Estimates, from a fitted model

For each compound: ML-estimated electron effective mass [m₀]; ML-estimated incompressibility [gigapascals]; ML-estimated forbidden gap [eV]; ML-estimated melting temperature T_m [K]; ML-estimated formation enthalpy [eV/atom]
InAlSb2 (No. 216), 0.071, 52, 1.1, 952, -0.21
CuIn5O8 (No. 227), 0.25, 164, 1.9, 1838, -1.73
Pb0.97Yb0.03Te, 0.063, 41.1, 0.35, 1203, -0.39
CuFe3In2S8, 3.1, 74, 0.69, 1211, -0.63
KTaS3, 0.49, 34.2, 1.1, 1248, -1.27
KPr2NCl4, 2.0, 33.2, 3.8, 1098, -2.34
Li3P0.2As0.8, 0.36, 32.2, 1.8, 1347, -0.79
Zn0.97Hg0.03S, 0.22, 76, 3.4, 1822, -1.02